Estimates for ideal, clean interfaces

Pm-3m LiTl(110) on F-43m NiMnSb(110) was studied in ML-estimated r²SCAN+rVV10, where its work of separation equals 1.57 J m-2.
NbC(001) covered by V(110) was studied in ML-estimated r²SCAN+rVV10 (remark: this method has passed no lab check, and failed one on pairs that react), where its work of separation equals 4.36 J m-2.
Within ML-estimated r²SCAN+rVV10, the P6/mmm FeSn(0001)/P4₂/mnm RuO₂(101) interface is found to have a work of separation of 3.35 J m-2.
Within ML-estimated r²SCAN+rVV10, the F4̄3m ZnSe(100)/P4/nmm NdSF(001) interface is found to have a work of separation of 0.87 J m-2.
Within ML-estimated r²SCAN+rVV10, P6/mmm ThIr5(10-10) on I4/mmm Sr4P2O(110) (remark: this method failed a lab check: work of separation) is found to have a work of separation of 2.08 J m-2.
the P2₁2₁2 As₂SO₆(001)/Pna2₁ BeSiN₂(100) interface was studied in ML-estimated r²SCAN+rVV10, where its work of separation equals 1.19 J m-2.
Within ML-estimated r²SCAN+rVV10, I4/mcm TiSb2(110) on Fm-3m Co2MnGa(110) is found to have a work of separation of 2.62 J m-2.
the I4₁/a SrZnF₄(101)/F4̄3m CdSe(110) interface was studied in ML-estimated r²SCAN+rVV10, where its work of separation equals 0.77 J m-2.
the P6̄m2 LiPd(101̄0)/I4̄ InPS₄(100) interface was studied in ML-estimated r²SCAN+rVV10 (remark: this method failed a lab check: work of separation), where its work of separation equals 1.52 J m-2.
the P6/mmm YSi₂(112̄0)/P4₂/mmc PtS(100) interface was studied in ML-estimated r²SCAN+rVV10 (remark: this method failed a lab check: work of separation), where its work of separation equals 2.2 J m-2.
Within ML-estimated r²SCAN+rVV10, the Fm3̄m Co₂MnSi(111)/P6₃/mmc Ti(0001) interface is found to have a work of separation of 5.17 J m-2.
Within ML-estimated r²SCAN+rVV10, I4/mcm Ni2B(101) on P63/mmc PdTe(10-10) is found to have a work of separation of 2.2 J m-2.
Within ML-estimated r²SCAN+rVV10, the Pnma MoGe₂(101)/P3̄m1 Ac₂O₃(0001) interface (remark: this method failed a lab check: work of separation) is found to have a work of separation of 1.51 J m-2.
Within ML-estimated r²SCAN+rVV10, the Cmcm Pd₃S(001)/F4̄3m GaN(100) interface (remark: this method failed a lab check: work of separation) is found to have a work of separation of 3.32 J m-2.
Within ML-estimated r²SCAN+rVV10, Pnnm Ti2Se(010) on P-3m1 La2O2S(0001) (remark: this method failed a lab check: work of separation) is found to have a work of separation of 1.53 J m-2.
the P6̄m2 WC(112̄0)/P3̄m1 PdTe₂(0001) interface was studied in ML-estimated r²SCAN+rVV10, where its work of separation equals 1.82 J m-2.
Within ML-estimated r²SCAN+rVV10, the Pmmn Ag₃Sn(001)/R3̄m BaGeF₆(112̄0) interface (remark: this method failed a lab check: work of separation) is found to have a work of separation of 0.34 J m-2.
the Pm3̄m TmIn₃(110)/R3̄c InF₃(011̄2) interface was studied in ML-estimated r²SCAN+rVV10 (remark: this method failed a lab check: work of separation), where its work of separation equals 2.08 J m-2.
Within ML-estimated r²SCAN+rVV10, the R3̄m GeSb₂Te₄(0001)/I4/mmm Dy₂O₂Te(103) interface is found to have a work of separation of 0.32 J m-2.
I4/mcm Mo5Si3(110) on Pm-3m TmAu(110) was studied in ML-estimated r²SCAN+rVV10, where its work of separation equals 3.01 J m-2.
Within ML-estimated r²SCAN+rVV10, N-terminated tungsten carbide-structured TaN(101̄2) covered by AgMg(110) (remark: this method has passed no lab check, and failed one on pairs that react) is found to have a work of separation of 2.15 J m-2.
the P6̄m2 WC(101̄0)/Fm3̄m LaMg₃(100) interface was studied in ML-estimated r²SCAN+rVV10, where its work of separation equals 3.16 J m-2.
Within ML-estimated r²SCAN+rVV10, the F4̄3m HfPdSn(100)/Fm3̄m CaTe(100) interface is found to have a work of separation of 1.59 J m-2.
Within ML-estimated r²SCAN+rVV10, the P6₃/mmc MnAs(101̄1)/P6₃/mmc Nb₄AlC₃(0001) interface is found to have a work of separation of 3.4 J m-2.
the I4/m Ba₂CaWO₆(101)/Pmc2₁ ScAlN₂(100) [wurtzite (11-20)] interface was studied in ML-estimated r²SCAN+rVV10, where its work of separation equals 1.73 J m-2.
Fm-3m Pd(111) on I4/mmm RbAgO(101) was studied in ML-estimated r²SCAN+rVV10 (remark: this method failed a lab check: work of separation), where its work of separation equals 0.95 J m-2.
Within ML-estimated r²SCAN+rVV10, the Pm3̄m SrZrO₃(100)/F4̄3m CuI(110) interface is found to have a work of separation of 0.63 J m-2.
Within ML-estimated r²SCAN+rVV10, the Pmmn Cu₃Al(001)/Im3̄m V(110) interface is found to have a work of separation of 3.89 J m-2.
Within ML-estimated r²SCAN+rVV10, the Fd3̄m Ti₂C(100)/P6₃/mmc Mg(101̄0) interface is found to have a work of separation of 1.86 J m-2.
the R3̄m CaCN₂(011̄2)/Pnnm RuSb₂(110) interface was studied in ML-estimated r²SCAN+rVV10, where its work of separation equals 0.45 J m-2.
the P6₃/mmc Pt₂Si₃(101̄0)/I4/mmm In(101) interface was studied in ML-estimated r²SCAN+rVV10, where its work of separation equals 1.36 J m-2.
TiSi(001) covered by Cu(001) was studied in ML-estimated r²SCAN+rVV10 (remark: this method has passed no lab check, and failed one on pairs that react), where its work of separation equals 2.92 J m-2.